Estimated by a model fitted to DFT

| compound | method | remark | W_sep [J/m²] |
|---|---|---|---|
| film of rhombohedral MoB2(01-12) on cubic YP(100) | surrogate r²SCAN+rVV10 | - | 2.12 |
| film of orthorhombic YSi(010) on cubic LiAlGe(110) | surrogate r²SCAN+rVV10 | this method failed a lab check: work of separation | 1.63 |
| film of cubic LaPb3(110) on cubic Rb2Se(111) | surrogate r²SCAN+rVV10 | this method failed a lab check: work of separation | 0.47 |
| film of hexagonal NbN(10-12) on cubic K2PdCl6(100) | surrogate r²SCAN+rVV10 | this method failed a lab check: work of separation | 2.32 |
| Ca(001)/K-terminated KMgF3(001) (cubic perovskite structure) | surrogate r²SCAN+rVV10 | this method failed a lab check: a work of adhesion's change between two substrates | 0.22 |
| film of hexagonal YCu5(0001) on hexagonal Ru(10-11) | surrogate r²SCAN+rVV10 | - | 4.38 |
| Co(0001) on PtSi(210) (MnP structure) | surrogate r²SCAN+rVV10 | this method has passed no lab check, and failed one on pairs that react | 2.89 |
| film of cubic La(100) on hexagonal K3Bi(0001) | surrogate r²SCAN+rVV10 | this method failed a lab check: work of separation | 0.53 |
| film of tetragonal Ta2Si(112) on cubic Li(110) | surrogate r²SCAN+rVV10 | - | 2.16 |
| Fm-3m NiSi2(110) on Fd-3m NdPt2(110) | surrogate r²SCAN+rVV10 | - | 3.13 |
| P-31m CaSb2O6(10-12) on Fm-3m NaI(100) | surrogate r²SCAN+rVV10 | - | 0.52 |
| film of tetragonal IrO2(101) on orthorhombic AlO2H(100) | surrogate r²SCAN+rVV10 | this method failed a lab check: work of separation | 2.6 |
| film of cubic AuZn(100) on cubic Ti3InN(100) | surrogate r²SCAN+rVV10 | - | 2.74 |
| film of cubic PrH2(110) on rhombohedral LaCuO3(10-14) | surrogate r²SCAN+rVV10 | - | 4.48 |
| Fm-3m Pd(110) on Pmc21 AlGaN2(100) [wurtzite (11-20)] | surrogate r²SCAN+rVV10 | this method failed a lab check: work of separation | 2.37 |
| film of trigonal Sb2Te(0001) on hexagonal NbB2(10-11) | surrogate r²SCAN+rVV10 | - | 0.89 |